Approximate values from a learned model:

| formula | theory | remark | mean coordination of the cations |
|---|---|---|---|
| amorphous gallium calcium oxide (Ga₀.₇₅Ca₀.₂₅O₁.₃₇₅) | ML-r2SCAN+rVV10 | a learned potential made the glass | 4.82 |
| amorphous yttrium silicon aluminum oxide (Y₀.₄₁Si₀.₃₃Al₀.₂₆O₁.₆₆₅) | ML-r2SCAN+rVV10 | a learned potential made the glass | 5.16 |
| amorphous bismuth magnesium titanium silicon oxide (Bi₀.₆₃Mg₀.₂₂Ti₀.₁₁Si₀.₀₄O₁.₄₆₅) | ML-r2SCAN+rVV10 | a learned potential made the glass | 4.99 |
| a-Lu₂₄.₁Ge₁₈.₂O₂₇.₇N₃₀ | ML-r2SCAN+rVV10 | a learned potential made the glass | 5.09 |
| amorphous silicon aluminum hafnium titanium oxide (Si₀.₄₁Al₀.₃₇Hf₀.₁₅Ti₀.₀₇O₁.₈₁₅) | ML-r2SCAN+rVV10 | a learned potential made the glass | 4.53 |
| a-Ta-Zr-O (cation ratio Ta:Zr = 93:7) | ML-r2SCAN+rVV10 | a learned potential made the glass | 5.69 |
| a-B₃₇.₆Al₅.₆O₄₀.₉N₁₅.₉ | ML-r2SCAN+rVV10 | a learned potential made the glass | 3.41 |
| amorphous Hf92Mo8 oxide | ML-r2SCAN+rVV10 | a learned potential made the glass | 6.35 |
| amorphous tellurium lanthanum silicon oxide (Te₀.₄₄La₀.₃Si₀.₂₆O₁.₈₅) | ML-r2SCAN+rVV10 | a learned potential made the glass | 5.01 |
| amorphous Si71Ba24Sr5 oxynitride with 59% N | ML-r2SCAN+rVV10 | a learned potential made the glass | 4.93 |
| amorphous Lu74La26 oxide | ML-r2SCAN+rVV10 | a learned potential made the glass | 5.96 |
| amorphous Si56Zn44 oxide | ML-r2SCAN+rVV10 | a learned potential made the glass | 4.04 |
| a-Hf₃₃.₁Ca₅.₂B₁.₆O₃₃.₁N₂₇.₁ | ML-r2SCAN+rVV10 | a learned potential made the glass | 5.76 |
| amorphous silicon barium titanium oxide (Si₀.₆₉Ba₀.₂₄Ti₀.₀₇O₁.₇₆) | ML-r2SCAN+rVV10 | a learned potential made the glass | 4.89 |
| amorphous lead zirconium tungsten bismuth oxide (Pb₀.₆Zr₀.₁₇W₀.₁₆Bi₀.₀₇O₁.₅₂₅) | ML-r2SCAN+rVV10 | a learned potential made the glass | 5.08 |
| amorphous lanthanum niobium zirconium oxide (La₀.₅₉Nb₀.₃₇Zr₀.₀₄O₁.₈₉) | ML-r2SCAN+rVV10 | a learned potential made the glass | 6.64 |
| a-Hf-Si-Ta-O (cation ratio Hf:Si:Ta = 84:9:7) | ML-r2SCAN+rVV10 | a learned potential made the glass | 6.16 |
| a-Si-Nb-O (cation ratio Si:Nb = 92:8) | ML-r2SCAN+rVV10 | a learned potential made the glass | 4.08 |
| amorphous As77B12Zn11 oxide | ML-r2SCAN+rVV10 | a learned potential made the glass | 4.19 |
| amorphous germanium tin tungsten oxide (Ge₀.₄₂Sn₀.₄W₀.₁₈O₂.₁₈) | ML-r2SCAN+rVV10 | a learned potential made the glass | 4.97 |
| a-(Si₀.₅₉Ti₀.₄₁)O₂ | ML-r2SCAN+rVV10 | a learned potential made the glass | 4.32 |
| amorphous La76In14Fe10 oxide | ML-r2SCAN+rVV10 | a learned potential made the glass | 6.08 |
| a-Y₂₄.₅Ga₁₇O₅₀.₉N₇.₆ | ML-r2SCAN+rVV10 | a learned potential made the glass | 5.38 |
| amorphous hafnium silicon zinc tantalum oxide (Hf₀.₆₉Si₀.₁₂Zn₀.₁₂Ta₀.₀₇O₁.₉₁₅) | ML-r2SCAN+rVV10 | a learned potential made the glass | 5.84 |